ML-r²SCAN+rVV10 gives BaAu2P4(001) deposited on InSb(110) (remark: this method failed a lab check) a work of separation of 0.83 J/m². ML-r²SCAN+rVV10 predicts that TiO(20-1) deposited on AgSbF6(100) (remark: this method failed a lab check) has a work of separation of 3.81 J/m². ML-r²SCAN+rVV10 gives C2/c LaNbO4(010) on Cm AlGa3N4(010) [wurtzite (11-20)] (remark: this method failed a lab check) a work of separation of 1.99 J/m². ML-r²SCAN+rVV10 predicts that Fm-3m BaO(100) on P-3m1 SrMg2N2(10-11) (remark: this method failed a lab check) has a work of separation of 0.83 J/m². ML-r²SCAN+rVV10 predicts that WS2(0001) deposited on SrMg(100) (remark: this method failed a lab check) has a work of separation of 0.93 J/m². ML-r²SCAN+rVV10 predicts that Ca3GeO(001) deposited on RbDyO2(10-14) (remark: this method failed a lab check) has a work of separation of 0.83 J/m². ML-r²SCAN+rVV10 gives TaMoN(001) deposited on CuAlS2(110) (remark: this method failed a lab check) a work of separation of 1.06 J/m². ML-r²SCAN+rVV10 gives TaAs(001) deposited on ZnP2(001) (remark: this method failed a lab check) a work of separation of 2.65 J/m². ML-r²SCAN+rVV10 gives R-3m Pt2Te3(0001) on I-43d Bi4Ge3O12(110) (remark: this method failed a lab check) a work of separation of 0.26 J/m². ML-r²SCAN+rVV10 gives Cd(0001) deposited on AgCuS(010) (remark: this method failed a lab check) a work of separation of 0.76 J/m². ML-r²SCAN+rVV10 predicts that CaMg2N2(0001) deposited on AlF3(10-14) (remark: this method failed a lab check) has a work of separation of 1.13 J/m². ML-r²SCAN+rVV10 gives cubic La(110) deposited on CaF2(111) (remark: this method failed a lab check) a work of separation of 0.55 J/m². ML-r²SCAN+rVV10 gives TiSe2(0001) deposited on Bi2O2Te(112) (remark: this method failed a lab check) a work of separation of 0.48 J/m². ML-r²SCAN+rVV10 gives DyCl3(021) deposited on Cu(100), coincidence cell 2 (remark: this method failed a lab check) a work of separation of 0.58 J/m². ML-r²SCAN+rVV10 gives Ag(100) deposited on NiF2(101) (remark: this method failed a lab check) a work of separation of 0.76 J/m². ML-r²SCAN+rVV10 gives WN(0001) deposited on GaAs(110) (remark: this method failed a lab check) a work of separation of 3.16 J/m². ML-r²SCAN+rVV10 predicts that P42/mnm MgSb2O6(001) on Amm2 BaTiO3(100) (remark: this method failed a lab check) has a work of separation of 2.11 J/m². ML-r²SCAN+rVV10 gives IrO2(101) deposited on cubic CdS(110) (remark: this method failed a lab check) a work of separation of 1.01 J/m². ML-r²SCAN+rVV10 gives V(110) deposited on TeO3(0001) (remark: this method failed a lab check) a work of separation of 6.96 J/m². ML-r²SCAN+rVV10 predicts that CaTe(100) deposited on AlGaN2(010) [wurtzite (10-10)] (remark: this method failed a lab check) has a work of separation of 0.80 J/m². ML-r²SCAN+rVV10 gives KTbS2(10-14) deposited on Ba5Nb4O15(0001) (remark: this method failed a lab check) a work of separation of 0.70 J/m². ML-r²SCAN+rVV10 predicts that NdS(100) deposited on Nb3Si2(100) (remark: this method failed a lab check) has a work of separation of 1.86 J/m². ML-r²SCAN+rVV10 gives Mo2N(001) deposited on CaB2O4(101) (remark: this method failed a lab check) a work of separation of 1.01 J/m². ML-r²SCAN+rVV10 predicts that Os(10-10) deposited on Mg(0001) (remark: this method failed a lab check) has a work of separation of 3.41 J/m². ML-r²SCAN+rVV10 gives TiGe2(010) deposited on InAs(110) (remark: this method failed a lab check) a work of separation of 1.14 J/m². ML-r²SCAN+rVV10 predicts that MgI2(01-11) deposited on Ga2AsP(001) [zincblende (100)] (remark: this method failed a lab check) has a work of separation of 0.46 J/m². ML-r²SCAN+rVV10 gives Ag2ZnSnS4(001) deposited on HfSe2(0001) (remark: this method failed a lab check) a work of separation of 0.40 J/m². ML-r²SCAN+rVV10 gives SnO2(110) deposited on cubic CdSe(110) (remark: this method failed a lab check) a work of separation of 0.86 J/m². ML-r²SCAN+rVV10 predicts that ScPd3(111) deposited on Sr(0001) (remark: this method failed a lab check) has a work of separation of 2.21 J/m². ML-r²SCAN+rVV10 gives NbB2(10-11) deposited on trigonal SiO2(10-10), coincidence cell 2 (remark: this method failed a lab check) a work of separation of 2.25 J/m². ML-r²SCAN+rVV10 predicts that ZnSe(100) deposited on PtO2(100), coincidence cell 2 (remark: this method failed a lab check) has a work of separation of 1.81 J/m². ML-r²SCAN+rVV10 gives PbSe(100) deposited on NbB(010) (remark: this method failed a lab check) a work of separation of 2.72 J/m².